Estimated by a model fitted to DFT

1. LiCl(100) deposited on AlAs(100): ML-estimated r2SCAN+rVV10 work of separation per unit area 0.33 J/m2
2. Pnma TlAgTe(001) on Fm-3m SrCl2(111): ML-estimated r2SCAN+rVV10 work of separation per unit area 0.22 J/m2
3. Pm-3m SrTiO3(100) on P-4m2 InGaP2(001) [zincblende (100)]: ML-estimated r2SCAN+rVV10 work of separation per unit area 1.41 J/m2
4. Bi2GeO5(100) deposited on cubic ZnS(110): ML-estimated r2SCAN+rVV10 work of separation per unit area 0.76 J/m2
5. V3Ge(110) deposited on LaMg3(111): ML-estimated r2SCAN+rVV10 work of separation per unit area 2.84 J/m2
6. P6/mmm YGa2(0001) on P63/mmc Zr2InN(0001): ML-estimated r2SCAN+rVV10 work of separation per unit area 3.26 J/m2
7. Pmmn Cu3Al(100) on Pnma BaCO3(100): ML-estimated r2SCAN+rVV10 (remark: this method failed a lab check: work of separation) work of separation per unit area 0.68 J/m2
8. VB2(10-11) deposited on KMgF3(100): ML-estimated r2SCAN+rVV10 (remark: this method failed a lab check: work of separation) work of separation per unit area 0.61 J/m2
9. NiSi(001) deposited on NbO(110): ML-estimated r2SCAN+rVV10 work of separation per unit area 2.27 J/m2
10. HoRh(100) deposited on rhombohedral GeTe(11-20): ML-estimated r2SCAN+rVV10 (remark: this method failed a lab check: work of separation) work of separation per unit area 2.85 J/m2
11. R-3 Mo3Te4(01-12) on R-3m LiCoO2(10-14): ML-estimated r2SCAN+rVV10 (remark: this method failed a lab check: work of separation) work of separation per unit area 0.41 J/m2
12. Fm-3m Pd(111) on Fm-3m HoTe(100): ML-estimated r2SCAN+rVV10 work of separation per unit area 2.83 J/m2
13. Nb3Al2C(100) deposited on InBi(001): ML-estimated r2SCAN+rVV10 work of separation per unit area 1.75 J/m2
14. Po(100) deposited on rhombohedral BaTiO3(11-20): ML-estimated r2SCAN+rVV10 (remark: this method failed a lab check: work of separation) work of separation per unit area 0.52 J/m2
15. YZn(110) deposited on triclinic HfZrO4(001) [baddeleyite (001)]: ML-estimated r2SCAN+rVV10 (remark: this method failed a lab check: work of separation) work of separation per unit area 2.06 J/m2
16. Pm-3m CsCl(110) on P-3m1 Ba3MgNb2O9(11-20): ML-estimated r2SCAN+rVV10 work of separation per unit area 0.75 J/m2
17. HoRh(111) deposited on PbO(100): ML-estimated r2SCAN+rVV10 (remark: this method failed a lab check: work of separation) work of separation per unit area 1.18 J/m2
18. ZrSe2(0001) deposited on RbLaSe2(0001): ML-estimated r2SCAN+rVV10 work of separation per unit area 0.26 J/m2
19. NiTe2(0001) deposited on Ba2ZnAs2(110): ML-estimated r2SCAN+rVV10 (remark: this method failed a lab check: work of separation) work of separation per unit area 0.58 J/m2
20. Sb(0001)/MoSi2(001): ML-estimated r2SCAN+rVV10 (remark: this method has passed no lab check, and failed one on pairs that react) interface separation energy 0.95 J/m2
21. La(001) on B-ended AlB2(0001) (aluminium diboride structure): ML-estimated r2SCAN+rVV10 (remark: this method has passed no lab check, and failed one on pairs that react) interface separation energy 3.55 J/m2
22. Ti8Se3(20-1) deposited on Cr3C(010): ML-estimated r2SCAN+rVV10 work of separation per unit area 5.26 J/m2
23. Pd(100) deposited on cubic ZnS(110): ML-estimated r2SCAN+rVV10 (remark: this method failed a lab check: work of separation) work of separation per unit area 1.76 J/m2
24. TaAs2(10-1) deposited on FeSn(10-10): ML-estimated r2SCAN+rVV10 work of separation per unit area 1.7 J/m2